Machine-learning estimates, not calculations

ML-predicted HSE06 run on monoclinic HfO2, nearest-neighbour configuration of interstitial Cu and As occupying one O site (remark: shallow levels aren't counted) finished: E(+7/+6) − E_VBM = 1.13 eV